However they are worded, all statements below give machine-learned estimates of the named method's results, not calculations or measurements. Some random noise has been added.

The table lists the estimated HSE06 association energy (neutral pair from neutral constituents, isolated defects minus complex) for a Bi atom occupying an O lattice site complexed with interstitial Zn in C-type O3Y2 as 3.99 eV.
In this work, the pair binding energy for neutral pair from neutral constituents (isolated defects minus complex) for interstitial Ag next to interstitial Cu in hexagonal La2O3 (P-3m1) at the estimated HSE06 level is 0.9 eV.
Estimated HSE06 predicts the binding energy of the complex (neutral defects, positive if bound) for Fe on Ga's site next to interstitial Cl in wurtzite GaN (P63mc) to be 1.8 eV.
In the case of the carbon–hafnium complex (C_{O}–Hf_{i}) in alpha-Al2O3, the binding energy Eb for neutral defects (positive if bound) from estimated HSE06 is 7.5 eV.
Estimated HSE06 | Pt on Zn's site next to Sb on S's site in zinc-blende ZnS (F-43m) | E_bind (positive if bound) for neutral defects | about 3.48 eV
